# Properties predicted by machine learning (not first-principles results)

[ML-r²SCAN+rVV10] fluorite-type DyH2(111)/tetragonal SnO(001): shortest distance across = 3.0 Å
[ML-r²SCAN+rVV10] Fm-3m MgO(100) on I4/mmm Ba2HfS4(001): shortest distance across = 2.8 Å